{"compound": "CsRb3Tl2Br6", "space_group": "C2/m", "method": "ML-r2SCAN+rVV10", "electron band mass [m_0]": 0.59}
{"compound": "Sr3SbAs", "space_group": "Cmce", "method": "ML-r2SCAN+rVV10", "electron band mass [m_0]": 0.30}
{"compound": "KNa2TlCl4", "space_group": "P2/m", "method": "ML-r2SCAN+rVV10", "electron band mass [m_0]": 0.71}
{"compound": "KNa2CuAg2As2", "space_group": "C2/m", "method": "ML-r²SCAN", "electron band mass [m_0]": 0.269}
{"compound": "LaZn3As3", "space_group": "P63/mmc", "method": "ML-r²SCAN", "electron band mass [m_0]": 0.44}
{"compound": "C13H18BrNO2", "space_group": "P21", "method": "ML-r2SCAN+rVV10", "electron band mass [m_0]": 7.0}
{"compound": "Cs2BaP4O12", "space_group": "I-4", "method": "ML-r²SCAN", "electron band mass [m_0]": 0.50}
{"compound": "Li4Tl2Cr3PdF21", "space_group": "P-1", "method": "ML-r2SCAN+U", "electron band mass [m_0]": 10.5}
{"compound": "ZnGeF6", "space_group": "R-3", "method": "ML-r²SCAN", "electron band mass [m_0]": 0.53}
{"compound": "NiHf11O24", "space_group": "P-1", "method": "ML-r²SCAN", "electron band mass [m_0]": 7.3}
{"compound": "AgZn2F6", "space_group": "P-1", "method": "ML-r2SCAN+rVV10", "electron band mass [m_0]": 7.7}
{"compound": "HfTiRu2Bi2", "space_group": "I-4m2", "method": "ML-r²SCAN", "electron band mass [m_0]": 0.39}
{"compound": "KBiBeF6", "space_group": "P21/m", "method": "ML-r²SCAN", "electron band mass [m_0]": 1.99}
{"compound": "Ba9Ta4Zn6Te6O37", "space_group": "C2/c", "method": "ML-r²SCAN", "electron band mass [m_0]": 1.88}
{"compound": "KRb3Po2H12O12", "space_group": "P-1", "method": "ML-r²SCAN", "electron band mass [m_0]": 1.62}
{"compound": "sodium orthotantalate", "space_group": "P2/c", "method": "ML-r²SCAN", "electron band mass [m_0]": 1.95}
{"compound": "zinc dicyanamide", "space_group": "Pnma", "method": "ML-r²SCAN", "electron band mass [m_0]": 2.09}
{"compound": "C7H14TcO12", "space_group": "P-1", "method": "ML-r2SCAN+U+rVV10", "electron band mass [m_0]": 17.6}
{"compound": "K2IrRhH6", "space_group": "P-3m1", "method": "ML-r²SCAN", "electron band mass [m_0]": 0.72}
{"compound": "RbSc3Hf2N6", "space_group": "P-3m1", "method": "ML-r²SCAN", "electron band mass [m_0]": 0.47}
{"compound": "Na4LuZn2Ge2Se10", "space_group": "P21/c", "method": "ML-r²SCAN", "electron band mass [m_0]": 2.22}
{"compound": "potassium bisulfate", "space_group": "P21/c", "method": "ML-r²SCAN", "electron band mass [m_0]": 0.56}
{"compound": "Er4Ge2O7S3", "space_group": "I41/amd", "method": "ML-r²SCAN", "electron band mass [m_0]": 0.70}
{"compound": "FrK2InBr6", "space_group": "Pmmn", "method": "ML-r2SCAN+rVV10", "electron band mass [m_0]": 0.65}